Machine-learning estimates, not calculations

| compound | symmetry | case | functional | complex binding energy (energy cost of separating the pair) for Ga<sub>Si</sub><sup>-</sup> + vanadium<sub>Si</sub><sup>0</sup> ⇌ (Ga<sub>Si</sub>-vanadium<sub>Si</sub>)<sup>-</sup> [eV] |
|---|---|---|---|---|
| 4H-SiC | P63mc | Ga on Si's site next to vanadium (V, which isn't a vacancy) on Si's site | estimated DFT-HSE06 | 0.13 |